In place of calculations or measurements, all entries below give a machine-learned model's estimate of what the named method would yield. Some random noise has been added.

The segregation energy (negative when the best interface site is more stable than a site inside the semiconductor) that ML-predicted r2SCAN assigns to a substitutional N atom located at the Si(001)/NbB boundary (remark: an idealized interface) is -2.5 eV.
If you need the pairing energy (isolated neutral defects minus neutral pair, positive if bound) for a defect pair in SnO2 (P42/mnm) with interstitial Mn next to Cl substituting for O, ML-predicted HSE06 gives about -0.5 eV.
For one Al atom in an interstitial position adjacent to the H-on-Ge substitution in SiGe, ordered as zinc blende (the real alloy is random), we find the ML-predicted HSE06 binding energy (cost of moving the two defects far apart, all species neutral) to be about 4.4 eV.
Note that the ML-predicted r2SCAN relaxed work of adhesion for In(101) in contact with lithium niobate-type LiNbO3(11-20) across an interface containing a sheet density of 2.4e14 F atoms per cm² (remark: not checked against measurements) is 1.1 J/m2.
This section concerns an interface between NbCr2 and Si(001) containing the As-on-Si substitution (remark: an idealized interface), whose bulk-to-interface segregation energy in ML-predicted r2SCAN is -0.7 eV.
According to ML-predicted r2SCAN+rVV10, the relaxed work of separation (impurity left on the energetically preferred surface) for the Ta(110)/ZrO2-ended BaZrO3(001) (cubic perovskite structure) boundary decorated with 1.0e15 atoms/cm² of H (remark: this method failed a lab check: a work of adhesion's change between two substrates) equals 1.05 J/m2.
Property: neutral binding energy (referenced to the two isolated neutral defects, positive if pairing is favoured); system: SiGe containing Au at an interstitial site and Se occupying one Si site as nearest neighbours; ML-predicted HSE06 value: about 1.2 eV.
Note that the ML-predicted r2SCAN+rVV10 relaxed work of separation for the Pd(001)/HfO2(210) (polar orthorhombic hafnia structure) boundary decorated with H at a dose of 1.4e15 cm^-2 (remark: this method failed a lab check: a work of adhesion's change between two substrates) is 1.1 J/m².
Entry for one Co atom in place of a host Ge atom and the V_Ge defect in adjacent positions in the SiGe lattice: ML-predicted HSE06 binding energy (neutral pair relative to its separate neutral parts, positive if bound) = -0.1 eV.
According to ML-predicted r2SCAN, the dopant segregation energy (positive if the dopant prefers the semiconductor interior to every interface site) for a single Pt interstitial at the interface of Lu3Si5 on Ge(001) (remark: an idealized interface) equals -3.47 eV.
Turning to substitutional Sn as a nearest neighbour of Se substituting for Si in silicon, the ML-predicted HSE06 complex binding energy (sum of the two neutral formation energies minus that of the neutral pair) amounts to 0.5 eV.
Checked the ML-predicted r2SCAN relaxed separation energy per unit area for the Sb(0001)/Sr-ended cubic perovskite-type SrMoO3(001) junction incorporating P at 13.5 atoms per nm² (remark: not checked against measurements) and got 0.5 J/m2.
With exchange and correlation described by ML-predicted HSE06, the pair binding energy (energy of the isolated neutral defects minus that of the neutral pair) for bulk 2H-WSe2 containing P occupying one W site and a vacant W site as nearest neighbours is 0.5 eV.
Here the binding energy (energy released when two neutral defects form a neutral pair) for a complex of one Sb atom in place of a host Ge atom and P at a site normally held by Ge at nearest-neighbour separation in SiGe (F-43m) is given by ML-predicted HSE06 as 0.4 eV.
The value we adopt for the ML-predicted r2SCAN best-site segregation energy (interface minus semiconductor interior) of substitutional Mg on the Si site at the interface of Si3Ge(001) with an overlayer of amorphous Y2Zr2O7 (remark: an idealized interface; a learned potential made the glass) is about -1.9 eV.
The value we adopt for the ML-predicted r2SCAN+rVV10 work of separation (relaxed separated slabs minus the joined interface, per unit area, with the impurity on its preferred side) of the Ir(111)/baddeleyite-type HfO2(111) boundary decorated with Cl at 0.13 monolayer coverage (remark: this method failed a lab check: a work of adhesion's change between two substrates) is 0.6 J/m2.
The ML-predicted r2SCAN functional places the segregation energy (energy change on moving the dopant from inside the semiconductor to its most stable interface site) for the amorphous Y0.8Sr0.2O1.4/Si(001) interface with an extra Cr atom between lattice sites (remark: an idealized interface; a learned potential made the glass) at 0.41 eV.
